This document contains no calculations or measurements, only machine-learned estimates of what each named method would give. Some random noise has been added.

For reference, the estimated HSE06 cumulative binding energy for a single Se2Sb2V defect in Ge (Fd-3m) (remark: all defects neutral) is about 7.40 eV.
Going by estimated HSE06, the total association energy (energy released when the vacancy and all dopants come together, all species neutral) for a monovacancy with one Al and three Bi substituted in its first shell in germanium should be 5.5 eV.
When an extra Nb atom between lattice sites immediately neighbouring an extra Cu atom between lattice sites in Si is treated with estimated HSE06, the defect binding energy (pair and separate parts all uncharged, positive means bound) is 0.9 eV.
System: one W atom in an interstitial position immediately neighbouring a single Ta atom replacing Ge in SiGe, ordered as zinc blende (the real alloy is random) (remark: all defects neutral); functional: estimated HSE06; pairwise binding energy: about 1.2 eV.
